Formula	Theory	Remark	Result
amorphous Si72Sr19Al9 oxide	ML-r2SCAN	a learned potential made the glass	estimated gap with tail states 4.42 eV
melt-quenched amorphous Si–As–Te–Se (21 at.% Si, 20 at.% As, 20 at.% Te and 39 at.% Se)	ML-HSE06	a learned potential made the glass	estimated gap without tail states 2.14 eV
amorphous Se86Sc14 oxynitride with 32% N	ML-r2SCAN	a learned potential made the glass	estimated gap with tail states 2.31 eV
melt-quenched amorphous Ga–Ge–S (16 at.% Ga, 20 at.% Ge and 64 at.% S)	ML-r2SCAN+D3	a learned potential made the glass	estimated gap without tail states 2.21 eV
amorphous Al63Si26Y11 oxide	ML-r2SCAN	a learned potential made the glass	estimated gap with tail states 4.41 eV
melt-quenched amorphous As–Sb–Te (50 at.% As, 5 at.% Sb and 45 at.% Te)	ML-r2SCAN+D3	a learned potential made the glass	estimated gap without tail states 1.02 eV
melt-quenched amorphous Ge–Si–Se–S (7 at.% Ge, 16 at.% Si, 52 at.% Se and 25 at.% S)	ML-HSE06	a learned potential made the glass	estimated gap without tail states 2.74 eV
melt-quenched amorphous Ta–As–Sb–Se–S (3 at.% Ta, 7 at.% As, 19 at.% Sb, 17 at.% Se and 54 at.% S)	ML-r2SCAN+D3	a learned potential made the glass	estimated gap without tail states 1.46 eV
melt-quenched amorphous Si-Sr-Y-O-N (cation ratio Si:Sr:Y = 47:47:6, N/(N+O) = 0.2)	ML-r2SCAN	a learned potential made the glass	estimated gap with tail states 3.16 eV
amorphous Sb19As18Se63	ML-r2SCAN+D3	a learned potential made the glass	estimated gap without tail states 1.44 eV
melt-quenched amorphous Sn–As–Sb–Te (41 at.% Sn, 13 at.% As, 11 at.% Sb and 35 at.% Te)	ML-r2SCAN+D3	a learned potential made the glass	estimated gap without tail states 1.03 eV
melt-quenched amorphous SiTaLaSrOx (Si:Ta:La:Sr = 39:27:23:11)	ML-r2SCAN	a learned potential made the glass	estimated gap with tail states 4.15 eV
melt-quenched amorphous Ge–Si–S (14 at.% Ge, 28 at.% Si and 58 at.% S)	ML-HSE06	a learned potential made the glass	estimated gap without tail states 2.96 eV
amorphous As20Ge8Se72	ML-HSE06	a learned potential made the glass	estimated gap without tail states 2.27 eV
amorphous Ge31Sb8S61	ML-HSE06	a learned potential made the glass	estimated gap without tail states 2.67 eV
melt-quenched amorphous Ga–Ge–Te (14 at.% Ga, 30 at.% Ge and 56 at.% Te)	ML-HSE06	a learned potential made the glass	estimated gap without tail states 1.36 eV
melt-quenched amorphous Al-Ga-O-N (cation ratio Al:Ga = 64:36, N/(N+O) = 0.37)	ML-HSE06	a learned potential made the glass	estimated gap with tail states 3.53 eV
melt-quenched amorphous YSiAlOx (Y:Si:Al = 45:41:14)	ML-HSE06	a learned potential made the glass	estimated gap with tail states 5.63 eV
amorphous Sb26S74	ML-r2SCAN+D3	a learned potential made the glass	estimated gap without tail states 1.41 eV
amorphous Sb6As6S88	ML-r2SCAN+D3	a learned potential made the glass	estimated gap without tail states 2.11 eV
amorphous Se oxide	ML-HSE06	a learned potential made the glass	estimated gap with tail states 4.14 eV
melt-quenched amorphous silicon titanium oxide (Ti/(Si+Ti) = 0.47)	ML-r2SCAN	a learned potential made the glass	estimated gap with tail states 3.22 eV
a-Si–Ti–O (29.7 at.% Si, 3.7 at.% Ti and 66.7 at.% O)	ML-r2SCAN	a learned potential made the glass	estimated gap with tail states 4.07 eV
melt-quenched amorphous Ga-La-Sr-O-N (cation ratio Ga:La:Sr = 79:16:5, N/(N+O) = 0.34)	ML-r2SCAN	a learned potential made the glass	estimated gap with tail states 2.54 eV